Task: estimate the ML model of a dielectric-dependent hybrid + spin-orbit coupling result for the β-Al₁.₂₅In₀.₅Ga₀.₂₅O₃/β-AlInₓGa₁₋ₓO₃ (x = 0.5) interface on β-Ga₂O₃(010) (remark: this method failed a lab check).
Answer: ΔEc (β-AlIn₀.₅Ga₀.₅O₃ relative to β-Al₁.₂₅In₀.₅Ga₀.₂₅O₃) -0.37 eV

Task: estimate the ML model of a dielectric-dependent hybrid + spin-orbit coupling result for the BaₓCa₁₋ₓHfO₃ (x = 0.5)/NaNbO₃ interface on BaTiO₃(001) (remark: this method failed a lab check).
Answer: ΔEc (NaNbO₃ relative to Ba₀.₅Ca₀.₅HfO₃) -2.39 eV

Task: estimate the ML model of a dielectric-dependent hybrid + spin-orbit coupling result for the BiGaO₃/KTaₓSb₁₋ₓO₃ (x = 0.25) interface on LaAl₀.₇₅Sc₀.₂₅O₃(001) (remark: this method failed a lab check).
Answer: ΔEc (KTa₀.₂₅Sb₀.₇₅O₃ relative to BiGaO₃) -1.09 eV

Task: estimate the ML model of a dielectric-dependent hybrid + spin-orbit coupling result for PbZr0.25Ge0.75O3/K0.5Ag0.5Ta0.75Nb0.25O3 on K0.5Ag0.5TaO3(001) (remark: this method failed a lab check).
Answer: ΔEc (K₀.₅Ag₀.₅Ta₀.₇₅Nb₀.₂₅O₃ relative to PbZr₀.₂₅Ge₀.₇₅O₃) -0.37 eV

Q: What does an ML model of a dielectric-dependent hybrid + spin-orbit coupling give for the CaₓPb₁₋ₓSnO₃ (x = 0.5)/YScO₃ interface on NdGaO₃(001) (remark: this method failed a lab check)?
A: The ΔEc (YScO₃ relative to Ca₀.₅Pb₀.₅SnO₃) is 2.56 eV.

Task: estimate the ML model of a dielectric-dependent hybrid + spin-orbit coupling result for the CaHfₓTi₁₋ₓO₃ (x = 0.25)/SrₓPb₁₋ₓTiO₃ (x = 0.5) interface on KNbO₃(001) (remark: this method failed a lab check).
Answer: ΔEc (Sr₀.₅Pb₀.₅TiO₃ relative to CaHf₀.₂₅Ti₀.₇₅O₃) -0.24 eV

Task: estimate the ML model of a dielectric-dependent hybrid + spin-orbit coupling result for the CaₓPb₁₋ₓHfO₃ (x = 0.5)/CaSnO₃ interface on SrTiO₃(001) (remark: this method failed a lab check).
Answer: ΔEc (CaSnO₃ relative to Ca₀.₅Pb₀.₅HfO₃) -1.06 eV

Q: What does an ML model of a dielectric-dependent hybrid + spin-orbit coupling give for the β-(AlₓGa₁₋ₓ)₂O₃ (x = 0.375)/β-(InₓGa₁₋ₓ)₂O₃ (x = 0.125) interface on β-Al₁.₂₅Ga₀.₇₅O₃(010) (remark: this method failed a lab check)?
A: The ΔEc (β-In₀.₂₅Ga₁.₇₅O₃ relative to β-Al₀.₇₅Ga₁.₂₅O₃) is -1.14 eV.